Estimated by a model fitted to DFT

Q: What does ML-DFT (r2SCAN) give for Co migration by the interstitial mechanism in ZnTe (F-43m) (zinc-blende, charge 0)?
A: The migration barrier is 0.29 eV.

Task: estimate the ML-predicted hybrid DFT (HSE06) result for interstitial tellurium (Teᵢ) diffusion in InP (#216) (zinc-blende, doubly positive).
Answer: migration barrier 1.28 eV